Machine-learning estimates for real and hypothetical materials:

Within ML-r²SCAN, GaCuGeS<sub>4</sub> (I-4, tetragonal) (at 300 K) is found to have an isotopically pure lattice thermal conductivity of 11.3 W/(m K).